Estimates, from a fitted model

# ML-estimated average atomic volume [Å³]
Eu7Al13 [P-3m1]: 23
Ti3Au5: 16.7
GaCoSi2N3F5: 12.8
NaScBaF6: 14.5
Ba2Cu3P2O2: 17.6
Rb2Hg2H2I4Br2O: 32
Ag0.8Na0.2InF4: 13.7
RhS3Cl11: 26
VGeIr: 16.0
NiAgSb2: 19.9
Na2MnAs2Se5: 25
NaBe2B3O7: 10.0
SbH3Br6O: 24
InGe2BiTe5: 31
Ge2H6Te: 16.6